Estimated by a model fitted to DFT

Formula & Symmetry & System & Theory & Remark & Result \\
\hline
BN & #216 & substitutional Mg on the B site paired with substitutional Ba on the B site (MgB–BaB) & surrogate HSE & shallow levels aren't counted & (0/−) thermodynamic transition level above the valence band edge 2.17 eV \\
α-Al2O3 & R-3c & Sn on Al's site next to interstitial N & estimated HSE & - & E$_{bind}$ (energy released on pairing) for neutral pair from neutral constituents 3.18 eV \\